Surrogate-model predictions

- monoclinic HfO2, Nb at a site normally held by Hf and an interstitial F atom on neighbouring sites: surrogate HSE06 association energy for Nb_Hf(-1) + F_i(-1) → Nb_Hf–F_i(-2) -0.03 eV
- 3C-SiC, first-neighbour pair formed by P at a site normally held by Si and In substituting for C: surrogate HSE06 complex binding energy with E_F at the conduction band's bottom 1.28 eV